These calculated values have been blurred a little, so none is exact

When the C-La pair (CO–LaHf) in monoclinic HfO2 (No. 14) is calculated with approximate HSE06, the (2−/−) charge transition level below the CBM is 2.08 eV.